- a-Ga40.4Al5.5O24.3N29.7: ML-r2SCAN (remark: a learned potential made the glass) static dielectric constant 12
- amorphous Ga35Sb6S59: ML-r2SCAN (remark: a learned potential made the glass) static dielectric constant 12
- a-Hf16.8Al10.2Ge5.6Sn2.5O65: ML-r2SCAN (remark: a learned potential made the glass) static dielectric constant 14
- a-B20.5Si14Ca3.4O62.1: ML-r2SCAN (remark: a learned potential made the glass) static dielectric constant 4.5
- amorphous germanium-tellurium-selenium (52 at.% Ge, 19 at.% Te and 29 at.% Se): ML-r2SCAN (remark: a learned potential made the glass) static dielectric constant 26
- amorphous Zr80Ta12Zn8 oxide: ML-r2SCAN (remark: a learned potential made the glass) static dielectric constant 23
- a-Hf12.8Ta11.5Ga8.5O67.2: ML-r2SCAN (remark: a learned potential made the glass) static dielectric constant 16
- a-Ca19Al11.9Sr7.5Si5.7O55.8: ML-r2SCAN (remark: a learned potential made the glass) static dielectric constant 11
- amorphous Si46Sr21Al19Ti14 oxide: ML-r2SCAN (remark: a learned potential made the glass) static dielectric constant 8
- amorphous Al62Sc38 oxide: ML-r2SCAN (remark: a learned potential made the glass) static dielectric constant 13
- a-Ba27.2Al16.1W1.3O55.4: ML-r2SCAN (remark: a learned potential made the glass) static dielectric constant 14
- amorphous silicon-arsenic-selenium (27 at.% Si, 34 at.% As and 39 at.% Se): ML-r2SCAN (remark: a learned potential made the glass) static dielectric constant 8